## TiFePt2 (001) (#139)
ML-DFT-r2SCAN results
vacuum work function: 4.44 eV

## Rb2MgAlGe2 (P-4m2), (210) surface
ML-DFT-r2SCAN results
vacuum work function: 2.48 eV

## ZrCu2La2 (P4/nmm), (001) surface
ML-DFT-r2SCAN results
vacuum work function: 2.59 eV

## KScZrTaN4 (0001) (#160)
ML-DFT-r2SCAN results
vacuum work function: 2.70 eV

## Gd3HfN (01-12) (#155)
ML-DFT-r2SCAN results
vacuum work function: 2.97 eV

## D022 WNi3 (112)
ML-DFT-r2SCAN results
vacuum work function: 5.14 eV

## Al2Cu2InAs (10-1) (#11)
ML-DFT-r2SCAN results
vacuum work function: 4.27 eV

## Ti2Mn5AlB2 (100) (#127)
ML-DFT-PBEsol results
vacuum work function: 4.30 eV

## Sc3Ni2Ga7 (Cmmm), (110) surface
ML-DFT-r2SCAN results
vacuum work function: 4.16 eV

## Fe5Au6Ge (100) (#71)
ML-DFT-r2SCAN results
vacuum work function: 4.75 eV

## NbAl4Zn9Ag6 (10-13) (#164)
ML-DFT-r2SCAN results
vacuum work function: 4.35 eV

## TiNb4B6 (010) (#65)
ML-DFT-r2SCAN results
vacuum work function: 4.07 eV

## Ru2B (010) (#62)
ML-DFT (LDA) results
vacuum work function: 5.13 eV

## WRh2Be (P3), (0001) surface
ML-DFT-r2SCAN results
vacuum work function: 4.83 eV

## Mn2AgGa9 (111) (#123)
ML-DFT-r2SCAN results
vacuum work function: 4.24 eV

## BiPtTe (Pmn21), (011) surface
ML-DFT-r2SCAN results
vacuum work function: 4.50 eV